| Formula | Space group | Theory | Hole mass [m_e] |
|---|---|---|---|
| Cs2KInBr6 | Fm-3m | ML-r2SCAN+rVV10 | 2.37 |
| TlPd2S3 | P-3m1 | ML-r2SCAN | 0.67 |